In place of calculations or measurements, all entries below give a machine-learned model's estimate of what the named method would yield. Some random noise has been added.

The ML-predicted HSE06 value of the pair binding energy (energy of the isolated neutral defects minus that of the neutral pair) for a defect pair in monolayer WSe2 with substitutional Sb on the Se site next to Bi at a site normally held by Se is 0.7 eV.
The table lists the ML-predicted HSE06 pair binding energy (energy of the isolated neutral defects minus that of the neutral pair) for one Cu atom adsorbed on the sheet and the Co adatom on neighbouring sites in monolayer WSe2 as about 1.3 eV.
Note that the ML-predicted HSE06 pair binding energy (energy of the isolated neutral defects minus that of the neutral pair) for the Al_Si substitutional defect adjacent to an interstitial Fe atom in Si3N4 (P63/m) is about 4.6 eV.
Turning to AlN containing a single Al vacancy and Nb substituting for Al as nearest neighbours, the ML-predicted HSE06 defect-pair binding energy (all species neutral, positive for attraction) amounts to about 5.4 eV.
The ML-predicted HSE06 value of the pairwise binding energy for one Fe atom in place of a host Te atom immediately neighbouring C at a site normally held by Mo in monolayer MoTe2 (remark: all defects neutral) is 2.3 eV.
Note that the ML-predicted HSE06 pair binding energy (neutral charge states, negative if unbound) for the 1NN complex of interstitial Ti with Ta occupying one Sn site in SnO (P4/nmm) is 0.32 eV.
For the defect-pair binding energy (all species neutral, positive for attraction) for a single Zr interstitial immediately neighbouring the Mo_Sn substitutional defect in rutile SnO2, the ML-predicted HSE06 value is about 1.5 eV.
What does ML-predicted HSE06 give for the binding energy (drop in energy from two distant neutral defects to one neutral pair) of an extra Ag atom between lattice sites adjacent to a single Ag atom replacing Al in AlAs? 1.9 eV.
In the ML-predicted HSE06 description of vanadium on the Zn sublattice with substitutional C on the S site as its nearest neighbour in zinc-blende ZnS, the neutral-pair binding energy is 5.31 eV.
According to ML-predicted HSE06, the association energy (energy released on pairing, with all species neutral) for a single P atom replacing O adjacent to substitutional As on the O site in litharge-type SnO equals 0.49 eV.
This section concerns interstitial Na immediately neighbouring the F interstitial in GaAs, whose binding energy (drop in energy from two distant neutral defects to one neutral pair) in ML-predicted HSE06 is about 1.2 eV.
The pair binding energy (neutral charge states, negative if unbound) for interstitial Zn and one Al atom in an interstitial position side by side in GaAs, according to ML-predicted HSE06, is 0.5 eV.
For the pairing energy (isolated neutral defects minus neutral pair, positive if bound) for the nearest-neighbour pair of one Co atom in place of a host Te atom and H on the Mo sublattice in monolayer MoTe2, the ML-predicted HSE06 value is about 2.34 eV.
[ML-predicted HSE06] The neutral binding energy (referenced to the two isolated neutral defects, positive if pairing is favoured) for an extra Al atom between lattice sites next to substitutional P on the Cd site in zinc-blende CdTe is 2.6 eV.
